monolayer BiOI on In(001) | ML-r2SCAN+rVV10 with HSE06 band edges (remark: this method failed a lab check) | Φ$_{Bn}$ -0.42 eV